Values estimated by a neural network for real and hypothetical materials (not simulated directly).

compound  symmetry  functional  predicted band gap [eV]
Ag2BGaTe4  I-4, No. 82  ML-HSE06  1.6
GaBeAsTe  Pmn2_1, No. 31  ML-HSE06  1.9